Machine-learning estimates, not calculations

Formula  Theory  Remark  Result
I4/mmm TiGa3(112) on P-43m Cu3TaTe4(100)  ML-r²SCAN+rVV10  this method failed a lab check: work of separation  ideal work of separation (W_sep) 0.9 J/m2
Ca4Bi2O(001) [I4/mmm] grown on Ba3P14(010) [P21/c]  ML-r²SCAN+rVV10  -  ideal work of separation (W_sep) 0.37 J/m2
MoB(001) [I41/amd] grown on Zr5Si3(10-10) [P63/mcm]  ML-r²SCAN+rVV10  -  ideal work of separation (W_sep) 4.16 J/m2
Nb3Sn(111) [Pm-3n] grown on PrCd(100) [Pm-3m]  ML-r²SCAN+rVV10  -  ideal work of separation (W_sep) 2.72 J/m2
Os(0001) deposited on MgWO4(−111)  ML-r²SCAN+rVV10  this method failed a lab check: a work of adhesion's change between two substrates  separation work 1.43 J/m2
P4/mmm CoPt(001) on Im-3m Mo(110)  ML-r²SCAN+rVV10  -  ideal work of separation (W_sep) 5.64 J/m2
Ni3Si(100) [Pm-3m] grown on La(0001) [P63/mmc]  ML-r²SCAN+rVV10  -  ideal work of separation (W_sep) 3.63 J/m2
P63/mmc Zr3Al3C5(0001) on I4/mcm Nb5Ge3(101)  ML-r²SCAN+rVV10  -  ideal work of separation (W_sep) 2.77 J/m2